Surrogate-model predictions

{"compound": "IrO2(100) on RuSb2(110)", "method": "estimated r2SCAN+rVV10", "remark": "this method failed a lab check: work of separation", "work of separation [J/m²]": 2.6}
{"compound": "Ni(100) on W2B(001)", "method": "estimated r2SCAN+rVV10", "work of separation [J/m²]": 6.3}
{"compound": "TiAlN2(001) [rock salt (100)] on Sr2In2O5(100)", "method": "estimated r2SCAN+rVV10", "remark": "this method failed a lab check: work of separation", "work of separation [J/m²]": 3.5}
{"compound": "Fd-3m ZnGa2O4(110) on Pnma SrHfO3(001)", "method": "estimated r2SCAN+rVV10", "work of separation [J/m²]": 2.8}
{"compound": "YF3(010) on CuGaSe2(110)", "method": "estimated r2SCAN+rVV10", "work of separation [J/m²]": 0.3}
{"compound": "P63/mmc Mg(0001) on P-3m1 TiSe2(0001)", "method": "estimated r2SCAN+rVV10", "work of separation [J/m²]": 1}
{"compound": "YZn(110) on rhombohedral GeTe(11-20)", "method": "estimated r2SCAN+rVV10", "remark": "this method failed a lab check: work of separation", "work of separation [J/m²]": 1.9}
{"compound": "VNi3(101) on CdAs2(100)", "method": "estimated r2SCAN+rVV10", "remark": "this method failed a lab check: work of separation", "work of separation [J/m²]": 3.4}
{"compound": "Te2O5(001) on Ba3P2O8(0001)", "method": "estimated r2SCAN+rVV10", "work of separation [J/m²]": 0.3}
{"compound": "Tb(10-11) on TaB2(10-12)", "method": "estimated r2SCAN+rVV10", "work of separation [J/m²]": 3.9}
{"compound": "Sc5Ge3(0001) on GaAs(111)B", "method": "estimated r2SCAN+rVV10", "remark": "this method failed a lab check: work of separation", "work of separation [J/m²]": 2.5}
{"compound": "Fm-3m Cs2TeCl6(110) on Fm-3m GeTe(111)", "method": "estimated r2SCAN+rVV10", "work of separation [J/m²]": 0.3}
{"compound": "P42/mnm TaO2(110) on I41/amd TiO2(101)", "method": "estimated r2SCAN+rVV10", "remark": "this method failed a lab check: work of separation", "work of separation [J/m²]": 1.4}
{"compound": "Al(110) on Cs2O(0001)", "method": "estimated r2SCAN+rVV10", "remark": "this method failed a lab check: work of separation", "work of separation [J/m²]": 0.3}
{"compound": "Cu2CdGeTe4(001) on CdZnTe2(100) [zincblende (110)]", "method": "estimated r2SCAN+rVV10", "work of separation [J/m²]": 0.4}
{"compound": "Co2FeAl(111) on K2PdCl6(111)", "method": "estimated r2SCAN+rVV10", "remark": "this method failed a lab check: work of separation", "work of separation [J/m²]": 1.7}
{"compound": "I41/amd TiO2(101) on Pna21 BiInO3(010)", "method": "estimated r2SCAN+rVV10", "work of separation [J/m²]": 1.1}
{"compound": "P42/mnm ZnF2(100) on Pnma Sb2S3(100)", "method": "estimated r2SCAN+rVV10", "work of separation [J/m²]": 0.3}
{"compound": "Pnnm OsP2(010) on I41/a CaZnF4(101)", "method": "estimated r2SCAN+rVV10", "work of separation [J/m²]": 0.9}
{"compound": "Mo(110) on AgAlTe2(110)", "method": "estimated r2SCAN+rVV10", "remark": "this method failed a lab check: work of separation", "work of separation [J/m²]": 2}
{"compound": "Pm-3m PaIr3(100) on I41/amd WB(001)", "method": "estimated r2SCAN+rVV10", "work of separation [J/m²]": 4.9}
{"compound": "cubic LaAlO3(110) on Ca3SiO(100)", "method": "estimated r2SCAN+rVV10", "work of separation [J/m²]": 1.1}
{"compound": "HfTe5(010) on ZrTe2(0001)", "method": "estimated r2SCAN+rVV10", "work of separation [J/m²]": 0.2}
{"compound": "Nb3S4(10-10) on ZnO(10-10)", "method": "estimated r2SCAN+rVV10", "remark": "this method failed a lab check: work of separation", "work of separation [J/m²]": 1.3}
{"compound": "Hf2Te(001) on Sr2Nb5O9(001)", "method": "estimated r2SCAN+rVV10", "work of separation [J/m²]": 1.1}
{"compound": "Fm-3m Co(111) on Pnma Ni2Si(101)", "method": "estimated r2SCAN+rVV10", "work of separation [J/m²]": 4.3}
{"compound": "Pm-3m LuMg(110) on P-3m1 BaMg2As2(10-11)", "method": "estimated r2SCAN+rVV10", "remark": "this method failed a lab check: work of separation", "work of separation [J/m²]": 1}
{"compound": "Fd-3m YPt2(110) on I-43d Bi4Ge3O12(110)", "method": "estimated r2SCAN+rVV10", "remark": "this method failed a lab check: work of separation", "work of separation [J/m²]": 2.6}
{"compound": "ScS(100) on Ti3O(10-11)", "method": "estimated r2SCAN+rVV10", "work of separation [J/m²]": 1.8}
{"compound": "V(110)/Hf-terminated HfB2(0001)", "method": "estimated r2SCAN+rVV10", "remark": "this method has passed no lab check, and failed one on pairs that react", "work of separation [J/m²]": 4.7}
{"compound": "Na(110)/Nb2C(0001)", "method": "estimated r2SCAN+rVV10", "remark": "this method has passed no lab check, and failed one on pairs that react", "work of separation [J/m²]": 1.4}
{"compound": "NbC(100) on SrS2(001)", "method": "estimated r2SCAN+rVV10", "remark": "this method failed a lab check: work of separation", "work of separation [J/m²]": 1.6}